A fitted model's guesses

We ran ML-r²SCAN on ScZr2O2 (P-3m1) and found that its θD is 525 K.